Machine-learning estimates, not calculations

Formula, Theory, Remark, Work of separation [J/m²]
Zn(0001)/Mo2C(010) interface, ML-predicted r²SCAN+rVV10, -, 3.1
Re(0001)/ThIr5(0001) interface, ML-predicted r²SCAN+rVV10, -, 5.9
NbTe2(20-1)/Pt(111) interface, ML-predicted r²SCAN+rVV10, -, 1.6
TaRu(111)/KCl(110) interface, ML-predicted r²SCAN+rVV10, this method failed a lab check: work of separation, 0.8
Mg(0001)/NbTe4(111) interface, ML-predicted r²SCAN+rVV10, -, 1
C2/m CuAl(001) on Fd-3m NdMg2(100), ML-predicted r²SCAN+rVV10, -, 2.7
FePt(100)/Co2Si(001) interface, ML-predicted r²SCAN+rVV10, -, 5.2
TaTe2(20-1)/ScSi(010) interface, ML-predicted r²SCAN+rVV10, -, 1.2
PtAl(110)/PdHg(101) interface, ML-predicted r²SCAN+rVV10, -, 2.5
Pm-3m VRh3(110) on Ia-3 Y2O3(110), ML-predicted r²SCAN+rVV10, this method failed a lab check: work of separation, 2.6
Mo-terminated Mo3Si(110) (A15 type)/Ce(001) interface, ML-predicted r²SCAN+rVV10, "this method has passed no lab check, and failed one on pairs that react", 3.9
Fe(100)/CaZrO3(010) interface, ML-predicted r²SCAN+rVV10, this method failed a lab check: work of separation, 2.1
I4/mmm CaO2(001) on Pm-3m Ca3PN(100), ML-predicted r²SCAN+rVV10, -, 1.7
W-terminated WC(0001) (tungsten carbide type)/Nb(110) interface, ML-predicted r²SCAN+rVV10, "this method has passed no lab check, and failed one on pairs that react", 5.2
ZrTe2(0001)/Sc5Si3(0001) interface, ML-predicted r²SCAN+rVV10, -, 1.6
I4/mcm Co2B(101) on P42/mnm MoO2(100), ML-predicted r²SCAN+rVV10, -, 1.8
Zr2Ni(110)/Ti6O(10-10) interface, ML-predicted r²SCAN+rVV10, -, 4.2
Cu(110)/LiZnP(110) interface, ML-predicted r²SCAN+rVV10, this method failed a lab check: work of separation, 1.7
NbSi2(10-10)/Co2FeAl(110) interface, ML-predicted r²SCAN+rVV10, -, 3.6
CuAu(110)/RbF(100) interface, ML-predicted r²SCAN+rVV10, this method failed a lab check: work of separation, 0.4
Pd2B(110)/Ti(10-11) interface, ML-predicted r²SCAN+rVV10, -, 4
NbSi2(10-10)/Pd20Te7(01-12) interface, ML-predicted r²SCAN+rVV10, -, 3.2
Fm-3m Rh2P(111) on Imma Ca3GeO(110), ML-predicted r²SCAN+rVV10, this method failed a lab check: work of separation, 2.1
MgB2(10-10)/Pd3Sn(100) interface, ML-predicted r²SCAN+rVV10, -, 3.7